Estimates for ideal, clean interfaces

the Ru(0001)/Al-terminated Ti$_{2}$AlC(0001) interface was studied in estimated r²SCAN+rVV10 (remark: this method has passed no lab check, and failed one on pairs that react), where its work of separation equals 4.56 J/m².
Within estimated r²SCAN+rVV10, CsCl-type TbMg(100) grown on hexagonal LaZn$_{5}$(0001) is found to have a work of separation of 2.65 J/m².
Within estimated r²SCAN+rVV10, L12 ThRh$_{3}$(100) grown on cubic BaMoO$_{3}$(111) is found to have a work of separation of 4.07 J/m².
Within estimated r²SCAN+rVV10, tetragonal TiAl(110) grown on cubic MgAl$_{2}$O$_{4}$(100) (remark: this method failed a lab check: work of separation) is found to have a work of separation of 2.48 J/m².
Within estimated r²SCAN+rVV10, cubic InSb(110) grown on cubic SrSe(100) is found to have a work of separation of 0.38 J/m².
Within estimated r²SCAN+rVV10, Fd-3m Si(110) on Pnma Sn2S3(101) is found to have a work of separation of 0.8 J/m².
TiAl3-type NbGa$_{3}$(001) grown on face-centered cubic Au(110) was studied in estimated r²SCAN+rVV10, where its work of separation equals 2.52 J/m².
cubic CoSi$_{2}$(111) grown on B1 KF(100) was studied in estimated r²SCAN+rVV10 (remark: this method failed a lab check: work of separation), where its work of separation equals 0.43 J/m².
cubic MgPd(111) grown on orthorhombic Sr$_{2}$Nb$_{2}$O$_{7}$(010) was studied in estimated r²SCAN+rVV10 (remark: this method failed a lab check: work of separation), where its work of separation equals 1.2 J/m².
cubic SrMg(110) grown on cubic ScPt(111) was studied in estimated r²SCAN+rVV10, where its work of separation equals 2.31 J/m².
I4/mcm Mo5Si3(110) on Fm-3m K2SnCl6(100) was studied in estimated r²SCAN+rVV10 (remark: this method failed a lab check: work of separation), where its work of separation equals 0.68 J/m².
MAX-phase Ti$_{2}$GaN(0001) grown on tetragonal Zr$_{5}$Te$_{4}$(100) was studied in estimated r²SCAN+rVV10, where its work of separation equals 2.02 J/m².
cubic Co$_{2}$MnSi(110) grown on orthorhombic LaRhO$_{3}$(001) was studied in estimated r²SCAN+rVV10 (remark: this method failed a lab check: work of separation), where its work of separation equals 2.81 J/m².
Within estimated r²SCAN+rVV10, inverse perovskite Ti$_{3}$InN(100) grown on trigonal MgI$_{2}$(0001) (remark: this method failed a lab check: work of separation) is found to have a work of separation of 0.3 J/m².
Within estimated r²SCAN+rVV10, P63/mmc Pm(0001) on P63/mmc LaSeF(0001) (remark: this method failed a lab check: work of separation) is found to have a work of separation of 1.5 J/m².
Within estimated r²SCAN+rVV10, monoclinic Ir$_{4}$Si$_{5}$(001) grown on monoclinic AlNbO$_{4}$(20-1) (remark: this method failed a lab check: work of separation) is found to have a work of separation of 0.82 J/m².
Within estimated r²SCAN+rVV10, cubic MgAg(110) grown on B1 ThSe(100) is found to have a work of separation of 1.06 J/m².
Within estimated r²SCAN+rVV10, orthorhombic NiSi(001) grown on hexagonal WN(0001) is found to have a work of separation of 4.95 J/m².
rhombohedral Ni$_{3}$C(01-12) grown on orthorhombic VB(010) was studied in estimated r²SCAN+rVV10, where its work of separation equals 5.19 J/m².
Within estimated r²SCAN+rVV10, hexagonal MnBi(10-10) grown on monoclinic TaSe$_{3}$(10-1) is found to have a work of separation of 0.48 J/m².
Within estimated r²SCAN+rVV10, C2/c Cu6Sn5(110) on I-42d CuInS2(110) (remark: this method failed a lab check: work of separation) is found to have a work of separation of 1.02 J/m².
CaF2-type NiSi$_{2}$(110) grown on orthorhombic Ru$_{2}$Si(010) was studied in estimated r²SCAN+rVV10, where its work of separation equals 3.71 J/m².
Within estimated r²SCAN+rVV10, cubic HfRu(100) grown on tetragonal CoSn$_{2}$(101) is found to have a work of separation of 3.54 J/m².
rhombohedral RbTbSe$_{2}$(10-11) grown on tetragonal AgAlS$_{2}$(110) was studied in estimated r²SCAN+rVV10, where its work of separation equals 0.4 J/m².